Neural-network predictions (not simulated directly).

ML-r2SCAN meta-GGA gives ZnHfPdIn [F-43m] an imaginary part of the relative permittivity at 633 nm of 16.
ML-r2SCAN meta-GGA predicts that LaGa15 [P-6m2] has an imaginary part of the relative permittivity at 633 nm of 29.
ML-r2SCAN meta-GGA predicts that Ca2Zn4SeGe3 [P-4m2] has an imaginary part of the relative permittivity at 633 nm of 16.
ML-r2SCAN meta-GGA gives Y3As2S [P-3m1] an imaginary part of the relative permittivity at 633 nm of 2.
ML-r2SCAN meta-GGA gives Sc10AgGe12Pd7 [Cm] an imaginary part of the relative permittivity at 633 nm of 22.
ML-r2SCAN meta-GGA predicts that ZnIn2Ga3 [Cm] has an imaginary part of the relative permittivity at 633 nm of 30.
ML-r2SCAN meta-GGA predicts that BaSrAl10Ga6 [Pmm2] has an imaginary part of the relative permittivity at 633 nm of 32.
ML-r2SCAN meta-GGA gives HfTi2 [I4/mmm] an imaginary part of the relative permittivity at 633 nm of 21.
ML-r2SCAN meta-GGA predicts that Sr2MgIr2Ga [Ibam] has an imaginary part of the relative permittivity at 633 nm of 21.
ML-r2SCAN meta-GGA predicts that Pt4BeZn3 [P4/mmm] has an imaginary part of the relative permittivity at 633 nm of 15.
ML-r2SCAN meta-GGA predicts that TiScAg2In2 [P3m1] has an imaginary part of the relative permittivity at 633 nm of 16.
ML-r2SCAN meta-GGA gives Zr9Cu4Ag3Ge3 [Pm-3m] an imaginary part of the relative permittivity at 633 nm of 17.
ML-r2SCAN meta-GGA predicts that Ru3Al4 [R-3m] has an imaginary part of the relative permittivity at 633 nm of 19.
ML-r2SCAN meta-GGA gives ScHfFeRu [F-43m] an imaginary part of the relative permittivity at 633 nm of 20.
ML-r2SCAN meta-GGA gives Nb5Au [Cmmm] an imaginary part of the relative permittivity at 633 nm of 28.
ML-r2SCAN meta-GGA gives GaAgSn [P3212] an imaginary part of the relative permittivity at 633 nm of 29.
ML-r2SCAN meta-GGA predicts that BaSrCa3La3Al16 [R3m] has an imaginary part of the relative permittivity at 633 nm of 25.
ML-r2SCAN meta-GGA gives Ti2Ni2Cu3 [C2/m] an imaginary part of the relative permittivity at 633 nm of 25.
ML-r2SCAN meta-GGA predicts that ThPtCu [P-62m] has an imaginary part of the relative permittivity at 633 nm of 15.
ML-r2SCAN meta-GGA gives Ti4HfNb2 [P-1] an imaginary part of the relative permittivity at 633 nm of 21.
ML-r2SCAN meta-GGA gives SrCu2Al [P63/mmc] an imaginary part of the relative permittivity at 633 nm of 7.
ML-r2SCAN meta-GGA predicts that SrLa14Si4Pd4 [P6/mmm] has an imaginary part of the relative permittivity at 633 nm of 18.
ML-r2SCAN meta-GGA gives MoMgAl6 [P4/mmm] an imaginary part of the relative permittivity at 633 nm of 36.
ML-r2SCAN meta-GGA gives ZrHfAl [Cm] an imaginary part of the relative permittivity at 633 nm of 20.